# Output of a DFT surrogate for real and hypothetical materials

* Rb2PbSn2Se4 (C2/m): ML-r2SCAN+rVV10 mh 0.55 m₀
* SrMg3O4 (P2_1/c): ML-r2SCANh (remark: without LO-TO splitting) highest Γ-point phonon frequency 686 cm-1
* amorphous Si–As–Se (9 at.% Si, 48 at.% As and 43 at.% Se): ML-HSE06 (remark: a learned potential made the glass) predicted Eg (without band tails) 2.15 eV
* BaGaAlTe4 (P4/nbm), nickel replacing gallium, at the chemical potential limit most favorable to the defect: ML-r2SCAN+rVV10 with HSE06 band edges (remark: further charges may be stable) defect formation energy with EF halfway between the VBM and CBM 1.12 eV
* Mg2Zn2Al3 (Cmmm): ML-r2SCAN unscreened plasma frequency 8.27 eV
* Hf2ZrMn3Rh18 (Pmm2), hafnium–manganese anti-site defect pair, charge: 0: ML-r2SCAN formation energy of a close antisite pair -0.16 eV
* Tb4GeO8 (C2/m): ML-r2SCAN average lattice thermal conductivity κL at room temperature without isotope scattering (Boltzmann transport equation, r2SCAN) 3.9 W/m·K
* AlN(11−20) (wurtzite type) with a Pd(001) overlayer: ML-r2SCAN+rVV10 with HSE06 band edges Schottky barrier Φn 3.46 eV
* cadmium silicon phosphide (CdSiP2) (I-42d), cadmium hopping between interstitial positions, ion charge: 2, path: the easiest: ML-HSE06 on a learned potential's paths migration barrier 0.18 eV
* amorphous Ta0.47Bi0.4Nb0.13Ox: ML-r2SCAN+rVV10 (remark: a learned potential made the glass) volumetric mass density 7.73 g cm⁻³
* amorphous Sr-Ga-Mg-O-N (cation ratio Sr:Ga:Mg = 48:39:13, N/(N+O) = 0.2): ML-HSE06 (remark: a learned potential made the glass) predicted Eg (with band tails) 3.16 eV
* amorphous indium-selenium (50 at.% In and 50 at.% Se): ML-r2SCAN+rVV10 (remark: a learned potential made the glass) formation energy per atom -0.60 eV atom⁻¹